Estimates, from a fitted model

For each compound: ML-estimated modulus of rigidity [GPa]; ML-estimated volume per atom [Å³]
Cs<sub>0.92</sub>Tl<sub>0.08</sub>Cl, 7.9, 38
Mn<sub>2.9</sub>Fe<sub>0.1</sub>Ge, 60, 13.3
Sr<sub>2</sub>GeH<sub>2</sub>O<sub>5</sub>, 31.6, 13.1
Gd<sub>5</sub>AlO<sub>9</sub>, 64, 14.3
TaB<sub>2</sub>W<sub>4</sub>C<sub>2</sub>, 194, 11.1
TaO<sub>0.297</sub>N<sub>0.693</sub>, 154, 11.5
NiAs<sub>0.95</sub>P<sub>0.05</sub>Rh (#129), 63, 13.0
Si<sub>3</sub>MnCN, 115, 11.6
Mg<sub>1.99</sub>Mn<sub>0.01</sub>Si<sub>0.49</sub>Sn<sub>0.5</sub>Bi<sub>0.01</sub>, 39.5, 24
W0.08Nb0.92B2, 221, 9.0
Ga<sub>4</sub>Co, 58, 16.1
ReNbTi, 71, 16.5
Li<sub>0.2</sub>Na<sub>0.8</sub>Br, 11.9, 26
DyCoGe<sub>2</sub>, 44.7, 17.4
NaZnBiF6, 25.0, 13.6
Zr<sub>2</sub>Mn, 27.5, 19.3
iridium(III) iodide, 13.0, 32
Mg<sub>7</sub>HgFe<sub>4</sub>Ge<sub>6</sub>O<sub>26</sub>, 69, 10.9
As0.02Si0.98C1.017B0.015, 175, 10.5
Mn2.43Fe0.47Ca0.12Al1.98Si2.25Ge0.75O12, 91, 10.0
ZnInCuO<sub>3</sub>, 44.2, 12.8
Cu<sub>1.99</sub>Fe<sub>0.01</sub>O, 9.9, 12.9
Ca<sub>2</sub>TiSiSe<sub>6</sub>, 20.5, 25
AlTi6SiN4, 127, 11.6
AsBr0.99I0.01F8, 6.5, 15.5
MnPd<sub>2</sub>Pb (#225), 25.2, 16.9
Si<sub>0.9</sub>Al<sub>0.1</sub>O<sub>1.972</sub>H<sub>0.016</sub>, 47.1, 13.1
Zn<sub>2</sub>TiH<sub>2</sub>O<sub>5</sub>, 30.1, 10.9
InAs0.05Sb0.95, 22.4, 34
AlGePt (#63), 40.8, 16.5
Gd2Mg3Sc6P2O14, 78, 12.3
Fe<sub>0.99</sub>Pd<sub>0.01</sub>, 78, 11.9